# Predictions of a model fitted to DFT for real and hypothetical materials

[ML-r2SCAN+rVV10] Ga2SnBr6 (P-1), (110) surface: surface energy γ = 0.15 J m⁻²
[ML-r2SCAN+rVV10 with HSE06 band edges] RbY2InSe4 (P1), Y vacancy (remark: further charges may be stable): (0/-1) charge transition level above the VBM = 0.15 eV
[ML-r2SCAN+rVV10 with HSE06 band edges] Cs2PtC2(11-20)/chromium nitride (100): VBO (Cs2PtC2 − CrN) = 0.39 eV
[ML-r2SCAN+rVV10] SnHfTe4 (Cmc2_1, orthorhombic): electron effective mass = 0.43 m₀
[ML-r2SCAN and r2SCAN+rVV10] ZnMgS2 (Pmn2_1, orthorhombic): high-frequency dielectric constant = 4.54
[ML-r2SCAN+rVV10] Pb(111) on VC(110) (rock salt structure) (remark: this method failed a lab check): W_sep = 2.03 J m⁻²
[ML-r2SCAN+U] W2Zn3V6O24 (Cc, monoclinic): estimated VBM–CBM gap = 2.84 eV
[ML-r2SCAN+rVV10] SrGa4O7(100)/indium nitride (11-20) (remark: this method failed a lab check): W_sep = 2.10 J m⁻²
[ML-r2SCAN+rVV10 with HSE06 band edges] Ba2Sr3As4 (P21/c), O on As's site, in the growth that favours it most (remark: further charges may be stable): energy of defect formation with the Fermi level at the gap centre = 1.55 eV
[ML-r2SCAN with HSE06 band edges] antifluorite Mg2C, point defect Cr_C, in the growth environment that most promotes this defect (remark: further charges may be stable): energy of defect formation with the Fermi level at the gap centre = 2.77 eV
[ML-r2SCAN+rVV10] ZnI2 (P3m1, trigonal): electron effective mass = 0.50 m₀
[ML-r2SCAN] ZrTm2O5 (C2/m, monoclinic): electron effective mass = 1.09 m₀
[ML-r2SCAN] crystalline Ti3ZrC4/a-HfO2 interface, interfacial oxygen 2 nm⁻² (remark: a learned potential made the glass): rigid work of separation = 3.95 J m⁻²
[ML-HSE06+SOC] cadmium selenide/Hg0.5Zn0.5S0.9375Se0.0625 interface on a (001) GaAs0.5625Sb0.4375 substrate (remark: this method failed a lab check): CBO (Hg0.5Zn0.5S0.9375Se0.0625 − CdSe) = -0.17 eV
[ML-r2SCAN+rVV10] Gd2Sc2O (P4/mmm): bulk modulus B = 71 GPa
[ML-r2SCAN] Co3InSn5 (C2/m): plasma energy ħω_p = 2.36 eV
[an ML model of a learned potential] amorphous InGeAsSe (atomic ratio In:Ge:As:Se = 23:30:30:17): ρ = 5.11 g/cm3
[ML-r2SCAN] Sr7Ca5IrPd (Cm): shear modulus G = 9.0 GPa
[ML-r2SCAN+rVV10 with HSE06 band edges] In6WO12(0001) covered by Ti5Se4(110) (remark: this method failed a lab check): φ_Bn = -0.08 eV
[ML-r2SCAN+rVV10] orthorhombic calcium stannate (010)/ruthenium(10-11), lattice match 3 (remark: this method failed a lab check): W_sep = 2.80 J m⁻²
[ML-r2SCAN+U] MnIn3Si2F9 (P-1): hole mass = 1.42 m₀
[ML-r2SCAN+rVV10] AlSb5 (Cm, monoclinic): plasma energy ħω_p = 2.18 eV
[ML-r2SCAN] In4Sc2O9 (P-3c1, trigonal): isotopically pure average lattice thermal conductivity at 300 K (r2SCAN, BTE) = 10.0 W/mK
[ML-r2SCAN] SrBeSeSO8 (P-1): ΔH_f = -1.93 eV per atom